Approximate values: calculated results with some random noise added.

For H in an interstitial position complexed with a S substitutional on N (H_i–S_N) in cubic BN (F-43m, No. 216), the metastable (0/+1) defect level above the top of the valence band at the approximate DFT (r2SCAN) level of theory is 2.17 eV.
Turning to a N substitutional on O complexed with a Li substitutional on Zn (N_O–Li_Zn) in monoclinic InGaZnO4 (P2/m, No. 10, alloy with ordered site occupancy), the approximate DFT (r2SCAN) minimum computed energy of the pair at 4.04 Å relative to the pair at its shortest separation (total charge -2) amounts to -0.3 eV.
Within the approximate HSE06 + spin-orbit coupling approximation, the ΔE_v (first layer relative to the second layer) for the InAlAs (68.75% In)/InGaP (87.5% In) heterojunction on InP(001) takes the value about 0.42 eV.
Approximate hybrid DFT (HSE06) puts the pairing energy for neutral pair from neutral constituents (positive = bound) for Al at a substitutional site complexed with Al at a substitutional site (Al_Ge–Al_Ge) in alpha-Ge (remark: Al_Ge–Al_Ge(0) may not be converged) at -0.57 eV.
We consider F on O's site next to In on Zn's site in wurtzite ZnO (P63mc), for which the approximate PBE0 (0/+2) defect level above the top of the valence band is 2.72 eV.
Approximate DFT (r2SCAN) intergranular segregation free energy for the Mo host with Sn solute at T = 900 K: about -0.85 eV.
Density functional theory with approximate DFT (r2SCAN) puts the 3D migration energy barrier E_m for P_i migration in hexagonal AlN (P63mc, No. 186, wurtzite, -1 charge state) at about 1.87 eV.
Next is the MgSTe (12.5% Te)/HgMgS (56.25% Hg) heterojunction on GaAs(001), where approximate HSE06 + spin-orbit coupling puts the ΔE_v (first layer relative to the second layer) at -0.03 eV.
For the minimum computed energy of the pair at 4.21 Å relative to the pair at its shortest separation (total charge 0) for a Na substitutional on Mg complexed with a Ga substitutional on Mg (Na_Mg–Ga_Mg) in rock salt MgO, the approximate DFT (r2SCAN) value is about 0.04 eV.
Within approximate DFT (r2SCAN), the strongest segregation energy for the Ir host with Ti solute at T = 450 K comes to -0.1 eV.
Next is the BiScO3/SrHf0.5Sn0.5O3 heterojunction on BaSnO3(001), where approximate dielectric-dependent hybrid + spin-orbit coupling puts the ΔE_v (first layer relative to the second layer) at about 1.16 eV.
Based on approximate hybrid DFT (HSE06), the pairing energy for neutral pair from neutral constituents (positive = bound) for N at a substitutional site complexed with Mg at a substitutional site (N_C–Mg_C) in cubic C (Fd-3m, No. 227) is estimated at about 5.63 eV.
